* rhombohedral InGaZnO$_{4}$(11$\bar{2}$0) covered by hexagonal LaCu$_{2}$(0001): ML-r²SCAN+rVV10 interfacial dipole shift -0.5 eV
* cubic CdS(110) covered by cubic ScSe(100): ML-r²SCAN+rVV10 interfacial dipole shift -1.4 eV
* P63mc CdSe(11-20) on Fd-3m Ge(110), fit 3: ML-r²SCAN+rVV10 interfacial dipole shift -0.1 eV
* C2/c Ta2O5(100) on P213 OsSi(100): ML-r²SCAN+rVV10 interfacial dipole shift 0.1 eV